Surrogate-model predictions

When the cubic Ni(111)/orthorhombic MgB4(100) interface is calculated with ML-r²SCAN+rVV10 (remark: this method failed a lab check: work of separation), the work of separation (WoS) is 2.64 J/m^2.
We ran ML-r²SCAN+rVV10 on the cubic Pb(100)/tetragonal CaHI(001) interface (remark: this method failed a lab check: work of separation) and found that its work of separation (WoS) is 0.25 J/m^2.
We ran ML-r²SCAN+rVV10 on the cubic Rh(100)/tetragonal Sr4As2O(001) interface (remark: this method failed a lab check: work of separation) and found that its work of separation (WoS) is 1.89 J/m^2.
When La(001) on NiGe(111) (MnP structure) is calculated with ML-r²SCAN+rVV10 (remark: this method has passed no lab check, and failed one on pairs that react), the interfacial cleavage energy is 2.73 J/m^2.
We ran ML-r²SCAN+rVV10 on the hexagonal SrPd5(10-10)/orthorhombic Pt2Ge3(201) interface and found that its work of separation (WoS) is 3.31 J/m^2.
When the cubic NdSb(100)/cubic LaZn(111) interface is calculated with ML-r²SCAN+rVV10, the work of separation (WoS) is 1.39 J/m^2.
We ran ML-r²SCAN+rVV10 on Fm-3m LaMg3(100) on Fd-3m LaRh2(110) and found that its work of separation (WoS) is 2.78 J/m^2.
We ran ML-r²SCAN+rVV10 on the cubic LaSn3(111)/GaSe(0001) [P-6m2] interface (remark: this method failed a lab check: work of separation) and found that its work of separation (WoS) is 0.45 J/m^2.
When the cubic HoTl(110)/tetragonal AgAlTe2(110) interface is calculated with ML-r²SCAN+rVV10 (remark: this method failed a lab check: work of separation), the work of separation (WoS) is 1.22 J/m^2.
We ran ML-r²SCAN+rVV10 on the cubic LaZn(110)/rhombohedral B(01-12) interface (remark: this method failed a lab check: work of separation) and found that its work of separation (WoS) is 3.27 J/m^2.
When the cubic FeCo(110)/rhombohedral NaHoS2(0001) interface is calculated with ML-r²SCAN+rVV10 (remark: this method failed a lab check: work of separation), the work of separation (WoS) is 0.51 J/m^2.
When the rhombohedral ScCl3(0001)/4H SiC(0001)B interface is calculated with ML-r²SCAN+rVV10, the work of separation (WoS) is 0.38 J/m^2.
When the hexagonal Hf5Ge3(10-11)/rhombohedral As(0001) interface is calculated with ML-r²SCAN+rVV10, the work of separation (WoS) is 2.15 J/m^2.
When P6/mmm YbSi2(11-21) on P21/m V2O5(001) is calculated with ML-r²SCAN+rVV10 (remark: this method failed a lab check: work of separation), the work of separation (WoS) is 2.2 J/m^2.
We ran ML-r²SCAN+rVV10 on the tetragonal CaHI(001)/cubic ZnSe(100) interface and found that its work of separation (WoS) is 0.31 J/m^2.
When the cubic NbC(100)/tetragonal In(001) interface is calculated with ML-r²SCAN+rVV10, the work of separation (WoS) is 1.4 J/m^2.